Estimates, from a fitted model

For each compound: ML-estimated a-axis lattice constant [nm]; ML-estimated melting point [kelvins]; ML-estimated Young's modulus [GPa]
InLuPd₅ [P6₃/mmc], 0.452 1700 150
Rb₂HHoCl₆ [I4/mmm], 0.95 850 22
MgCo₃B [Pm3̄m], 0.484 1400 210
RbNiAs₃O₉ [R3], 0.74 1300 80
CaRu₂As₂ [I4/mmm], 0.420 1700 130
Ti₂Ag₀.₀₅Pb₂.₉₅ [P4/nmm], 0.85 1200 90
Ta0.97Sc0.03Al3 [I4/mmm], 0.384 2000 240
Eu₀.₅₂La₀.₄₈Pd₃ [Pm3̄m], 0.429 1700 120
In5RuTm [P4/mmm], 0.455 1400 110
Pd5MnAs [P4/mmm], 0.392 1400 140
CoAl0.65Ga0.35 [Pm-3m], 0.297 1700 250
Sr₆Gd₂Ti₄O₁₇ [P6₃/mmc], 0.531 2200 190
BaMnVF₆ [Fd3̄m], 0.77 1300 62
BaErScCuO₅ [P4mm], 0.494 2000 170
Zr₅Ge₃Ni₀.₄₅Cu₀.₀₅ [P6₃/mcm], 0.82 2200 200
Er₂MnC₂Rh₅ [P4/mbm], 0.72 1800 190
Eu₆Mn₂₃ [Fm3̄m], 0.67 1300 100
Ba₂MnLi₂(SeO)₂ [I4/mmm], 0.439 1500 80
Tm₀.₄La₀.₆B₅.₄₆ [Pm3̄m], 0.506 2900 300
PrSi₃ [I4/mmm], 0.566 1500 120
Ru4PrGe12 [Im-3], 0.82 1400 170
CrNi₂Ge [Fm3̄m], 0.596 1400 110
Ce₅Cr₂W₆ [R3̄m], 0.79 1500 100
Mg3AuO3F3 [P63/m], 0.64 1400 140